Rough figures, taken from calculations and perturbed at random

approximate HSE06 gives a B-for-Si substitution complexed with a Be-for-Si substitution (B<sub>Si</sub>–Be<sub>Si</sub>) in 4H-silicon carbide [P6<sub>3</sub>mc] a transition level above valence band (-1/-2) of 0.61 eV.
approximate HSE06 gives a N-for-O substitution complexed with a Nb-for-Hf substitution (N<sub>O</sub>–Nb<sub>Hf</sub>) in monoclinic hafnium oxide [P2<sub>1</sub>/c] a binding energy (positive if they attract) (N_O(-1) + Nb_Hf(0) → N_O–Nb_Hf(-1)) of 0.25 eV.
approximate HSE06 gives a C-for-N substitution complexed with a Ti-for-Al substitution (C<sub>N</sub>–Ti<sub>Al</sub>) in wurtzite aluminum nitride [P6<sub>3</sub>mc] (remark: at or just beyond a band edge in HSE06) a transition level below conduction band (-1/-2) of 0.08 eV.
approximate HSE06 gives a C-for-O substitution complexed with a N-for-O substitution (C<sub>O</sub>–N<sub>O</sub>) in ordered Hf<sub>0.5</sub>Zr<sub>0.5</sub>O<sub>2</sub> [Pc] (alloy in an ordered configuration) (remark: a level of C_O–N_O may be missing) a binding energy (positive if they attract) (C_O(+2) + N_O(-1) → C_O–N_O(+1)) of 2.58 eV.
approximate HSE06 predicts that a Ga-for-Al substitution complexed with a Ge-for-Al substitution (Ga<sub>Al</sub>–Ge<sub>Al</sub>) in sapphire (alumina) has a transition level above valence band (+1/-1) of 5.6 eV.